Output of a DFT surrogate for possibly hypothetical materials (not calculations)

Compound	Symmetry	System	Method	Surface formation energy [J m⁻²]
CaNi₂Al₂ (101)	I4/mmm	-	ML-r2SCAN	1.42
BeInAl₂AsTeSe₃ (110)	P1	-	ML-r2SCAN	0.52
Mn₂VS₄ (100)	P2₁/m	-	ML-r2SCAN+rVV10	0.52
ZrTi₂Te₆ (0001)	P-31m	-	ML-r2SCAN+rVV10	0.16
RhInSn₂ (11-20)	P-3m1	-	ML-r2SCAN	0.78
Zr25O30TeS19	I4	(001) surface	ML-r2SCAN	0.58
CuHgPCl	P21/c	(11-2) surface	ML-r2SCAN+rVV10	0.46
PbMg(BO₃)₂ (01-12)	R-3	-	ML-r2SCAN+rVV10	1.13
Mg₂NiGe₂ (100)	C2/m	-	ML-PBEsol	0.91
Sm₂W₃O₁₂ (01-12)	R-3c	-	ML-r2SCAN	0.45
Co₉BeAl₁₇ (110)	I4mm	-	ML-r2SCAN	1.79
Ho4CdS7	Cm	(100) surface	ML-r2SCAN	0.67
BeAl2SnSb4	Cmc21	(310) surface	ML-r2SCAN	0.61
Zr₄HfSiSb₂ (211)	I4/mcm	-	ML-r2SCAN	1.63
Rb₂SiO₃ (011)	P2₁2₁2₁	-	ML-PBEsol	0.34
Sr₂SnO₂ (102)	Cmme	-	ML-r2SCAN	0.60